| Formula | Space group | System | Theory | Remark | Result |
|---|---|---|---|---|---|
| As2BaOs2 | No. 139 | - | ML-r2SCAN meta-GGA | - | elastic modulus c13 61 GPa |
| GaInO6Zn3 | No. 160 | indium-site tin (SnIn) | ML-HSE06 hybrid DFT | further charges may be stable | (0/1+) donor level below the conduction band 0.01 eV |
| MgPtPu2S5 | No. 31 | - | ML-HSE06 hybrid DFT | - | estimated direct band gap 1.08 eV |
| O8TiW3 | No. 10 | - | ML-r2SCAN meta-GGA | - | vibrational contribution to the free energy at 298 K 47 meV/atom |
| CuZn(110) on HfC(001) (rock salt structure) | - | - | ML-r2SCAN+rVV10 | - | interfacial separation 2.31 angstrom |
| NbN (100) (Fm-3m)/Bi2O2Te (101) (I4/mmm) | - | - | ML-r2SCAN+rVV10 | - | interface dipole potential step ΔV -0.35 eV |
| Ba2Ge7Mg6Si17Tb35 | No. 63 | - | ML-r2SCAN meta-GGA | - | D(E_F) 0.439 per eV per atom |
| NiTeW2Se2 | F-43m | - | ML-r2SCAN+rVV10 and r2SCAN | - | magnitude of d_h 0.02 pC/N |
| Cd2NbO6Sc | No. 14 | - | ML-r2SCAN meta-GGA | - | inverse volume compressibility 179 GPa |
| Ga5P3O2S | Pmm2 | - | ML-r2SCAN meta-GGA | - | Frohlich constant for electrons 0.56 |
| La5PtSn6 | No. 71 | - | ML-r2SCAN meta-GGA | - | N(E_F) 0.567 per eV per atom |
| LaRhAuGe2 | P4/nmm | - | ML-r2SCAN meta-GGA | - | imaginary part of the interband dielectric function at 1.5 eV 16.6 |
| AsCaMnP | No. 12 | - | ML-r2SCAN meta-GGA | - | volume 20.9 Å³ per atom |
| CrO3Yb | No. 221 | (110)-oriented surface | ML-r2SCAN meta-GGA | - | isotropic part of the surface stress tensor (positive for tension) 0.84 N/m |
| ScAu on 4H-SiC(0001) | - | - | ML-r2SCAN with HSE06 band edges | this method failed a lab check | Schottky barrier height for holes 1.70 eV |
| O9ScSr3Ti2 | No. 164 | - | ML-r2SCAN meta-GGA | - | K/μ 1.72 |
| DyRbTe4Tl | No. 129 | - | ML-r2SCAN+rVV10 | - | cohesive energy 3.47 eV atom⁻¹ |
| Bi4Ca4CrNi3O20 | No. 9 | - | ML-r2SCAN+U shifted to the HSE06 gap | - | estimated E_onset − E_g 0.240 eV |
| Tl2CrBiS4 | P2/m | - | ML-r2SCAN+rVV10 shifted to the HSE06 gap | - | direct absorption coefficient at 589 nm 9.8 per μm |
| CeO6Sr2Ta | No. 12 | - | ML-r2SCAN+U | - | phonon band centre 283 1/cm |
| AlHTe | No. 58 | - | ML-r2SCAN+rVV10 | - | cohesive energy 3.13 eV atom⁻¹ |
| ordered LuAl0.5Ga0.5 | No. 51 | - | ML-r2SCAN+rVV10 | - | volume 21.4 Å³ per atom |
| Ca7Zr24AgIr2Ru14 | P3m1 | - | ML-r2SCAN meta-GGA | - | minimum unscreened ħω_p over polarizations 1.70 eV |
| KAsO2 | Pbcm | at 300 K | ML-r2SCAN meta-GGA | - | lattice heat diffusivity 1.31 mm²/s |
| H3KNi | No. 221 | - | ML-r2SCAN meta-GGA | - | c_v at 298 K 0.667 J/g·K |
| GeS | Cmc21 | at 300 K | ML-r2SCAN+rVV10 | - | κ_ph ∥ c 5.8 W/mK |
| Hg3I2Te2 | No. 74 | - | ML-r2SCAN+rVV10 | - | m_h* (DOS) 2.70 m0 |
| DyIrLaNiZn2 | No. 189 | - | ML-r2SCAN meta-GGA | - | product of resistivity and electron mean free path along the least favourable axis 20.2 ×10⁻¹⁶ Ω m² |
| Ba2Sn3Zr5 | No. 72 | - | ML-r2SCAN+rVV10 | - | D(E_F) 0.66 per eV per atom |
| MgNi6Ti | No. 123 | - | ML-r2SCAN meta-GGA | - | S-wave velocity V_S 3.42 km/s |
| Sr6FeCuB2Ir2 | I-42d | - | ML-r2SCAN meta-GGA | - | reflectivity (633 nm) 44.6 % |
| ZnO (10−10) with a RuAl (110) overlayer | - | - | ML-r2SCAN+rVV10 | this method failed a lab check | angle of contact 106 ° |